Surrogate-model predictions

## monoclinic HfO2, 1NN complex of a vacancy on the O sublattice with Fe occupying one Hf site
ML-HSE06 results
binding energy of the pair in charge state +2: 0.55 eV